Machine-learning estimates for possibly hypothetical materials (not first-principles results).

When Mg_S in bismuth disulfide in C2/m, #12 is calculated with an ML model of the study of a defect (r²SCAN+rVV10, against HSE06's band edges) (remark: further charges may be stable), the ΔH_f of the defect at E_F = E_VBM + E_g/2 in its most favorable growth limit is 2.16 eV.
When H_i in germanium ditelluride in I41/acd, #142 (under the most favorable growth conditions for the defect) is calculated with ML-r²SCAN+rVV10 with HSE06 band edges (remark: further charges may be stable), the formation energy for E_F in the middle of the band gap is 1.40 eV.
When O_i in Ba2Y4TiCrO13 in I-4, #82 (under the most favorable growth conditions for the defect) is calculated with ML-r²SCAN with HSE06 band edges (remark: further charges may be stable), the formation energy for E_F in the middle of the band gap is 1.91 eV.
We ran ML-r²SCAN with HSE06 band edges on V_Ba in BaAl2O(ScO3)2 in R32, #155 (under the most favorable growth conditions for the defect) (remark: further charges may be stable) and found that its formation energy for E_F in the middle of the band gap is 2.18 eV.
We ran an ML model of the study of a defect (r²SCAN, against HSE06's band edges) on Na on Mg's site in Bi2MgO5 in Pbca (remark: further charges may be stable) and found that its ΔH_f of the defect at E_F = E_VBM + E_g/2 in its most favorable growth limit is 1.23 eV.
When In_Ba in barium molybdate(VI) in I41/a, #88 (under the most favorable growth conditions for the defect) is calculated with ML-r²SCAN with HSE06 band edges (remark: further charges may be stable), the formation energy for E_F in the middle of the band gap is 0.90 eV.
When N on Sb's site in DyPtSb in F-43m (in the growth that favours it most) is calculated with ML-r²SCAN with HSE06 band edges (remark: further charges may be stable), the formation energy for E_F in the middle of the band gap is 4.32 eV.
We ran an ML model of the study of a defect (r²SCAN, against HSE06's band edges) on Sc_Hf in Hf2NbO2N3 in Cmcm, #63 (remark: further charges may be stable) and found that its ΔH_f of the defect at E_F = E_VBM + E_g/2 in its most favorable growth limit is 1.47 eV.
We ran ML-r²SCAN with HSE06 band edges on Cl on O's site in Lu2O3 in Ia-3 (in the growth that favours it most) (remark: further charges may be stable) and found that its formation energy for E_F in the middle of the band gap is 0.28 eV.
When O on F's site in BaSrAsF in P-1 is calculated with an ML model of the study of a defect (r²SCAN+rVV10, against HSE06's band edges) (remark: further charges may be stable), the ΔH_f of the defect at E_F = E_VBM + E_g/2 in its most favorable growth limit is 0.35 eV.
We ran an ML model of the study of a defect (r²SCAN, against HSE06's band edges) on Li_i in BaAgCuTe2 in Pnma, #62 (remark: further charges may be stable) and found that its ΔH_f of the defect at E_F = E_VBM + E_g/2 in its most favorable growth limit is 1.45 eV.
When Zn_Ga in yttrium gallium garnet (YGG) is calculated with an ML model of the study of a defect (r²SCAN, against HSE06's band edges) (remark: further charges may be stable), the ΔH_f of the defect at E_F = E_VBM + E_g/2 in its most favorable growth limit is 0.42 eV.